Formula & Space group & Case & Theory & Remark & Result \\
\hline
W$_2$B/BAs(001) metal-semiconductor junction & - & - & ML-r²SCAN with HSE06 band edges & this method failed a lab check & electron barrier 1.2 eV \\
V$_2$CuCaO$_7$ & P2/c & vanadium-on-Ca antisite, at the allowed chemical potentials that minimize its formation energy & ML-r²SCAN with HSE06 band edges & further charges may be stable & formation energy with Fermi level in mid gap 1.1 eV \\
BaAs2In2 & I4/mmm & - & ML-PBEsol with spin–orbit coupling & - & resistivity at 300 K 55 μΩ cm \\
Ag$_2$SrSiS$_4$(01-12) surface & P3$_2$21 & from the bulk band edges & ML-r2SCAN & - & ionization potential 5.3 eV \\
amorphous Ge$_{0.23}$Te$_{0.64}$S$_{0.13}$ & - & - & ML-HSE06 & a learned potential made the glass & predicted gap without tail states 1.4 eV \\
amorphous Si47Ta41Al12 oxynitride with 35% N & - & - & ML-r2SCAN & a learned potential made the glass & formation energy -2.2 eV/atom \\
Sc$_3$SbSe$_3$ & P-3 & - & ML-r²SCAN+rVV10 & - & shear modulus 37 GPa \\
ZnPt$_6$Ga(105) surface & P4/mmm & - & ML-RPBE & - & adsorption energy of H by RPBE -0.4 eV \\
K0.5Ag0.5Nb0.5Sb0.5O3/LaAl0.25Sc0.75O3 on KTaO3(001) & - & - & an ML model of a dielectric-dependent hybrid with spin–orbit coupling & this method failed a lab check & hole barrier from the first layer into the second 0.0 eV \\
V$_2$Ga$_5$/CdSe(0001) metal-semiconductor junction & - & - & ML-r2SCAN & - & interface energy 0.8 J/m² \\
mercury(I) nitrate & P2$_1$ & substitutional Li on the O site, at the allowed chemical potentials that minimize its formation energy & ML-r²SCAN with HSE06 band edges & further charges may be stable & formation energy with Fermi level in mid gap 2.1 eV \\
amorphous Al50Si45Y5 oxide & - & - & ML-r2SCAN & a learned potential made the glass & formation energy -3.0 eV/atom \\
CaSrBa$_{16}$B$_{12}$N$_{24}$ & Pmmn & - & ML-r2SCAN & - & hole mass 2.0 m_e \\
Au$_7$Pd$_5$(011) surface & Immm & - & ML-r2SCAN & - & surface energy 1.3 J/m2 \\
TiCrCaO$_4$ & Imma & - & ML-r²SCAN+U & without LO-TO splitting & highest zone-center phonon 660 cm-1 \\
Er$_2$Mn$_3$B$_2$Rh$_3$(01-11) surface & R3m & - & ML-r2SCAN & - & work function 3.7 eV \\
CuFe$_4$(210) surface & I4/m & - & ML-r2SCAN & - & surface energy 2.4 J/m2 \\
NaRhIrO4 & P21/c & - & ML-r2SCAN & - & bulk modulus 132 GPa \\
InKS$_2$(10-14) surface & R-3m & from the bulk band edges & ML-r2SCAN & - & ionization potential 5.2 eV \\
Fe(110) (Im-3m)/ScAlN$_2$(010) (Pmc2$_1$) [wurtzite (10-10)], coincidence cell 4 & - & - & ML-r²SCAN+rVV10 with HSE06 band edges & this method failed a lab check & electron barrier 1.9 eV \\
CuC$_6$H$_8$O$_4$·2H$_2$O(100) surface & P-1 & from the bulk band edges & ML-HSE06 & - & ionization potential 7.0 eV \\
Ta3Mn3Zn2O16 & P3m1 & - & ML-r2SCAN & - & predicted band gap 1.5 eV \\
Ti$_4$Fe$_3$Si & R-3m & - & ML-r2SCAN & - & bulk modulus 156 GPa \\
amorphous In4Te55S41 & - & - & ML-r²SCAN+rVV10 & a learned potential made the glass & density 4.7 g/cm³ \\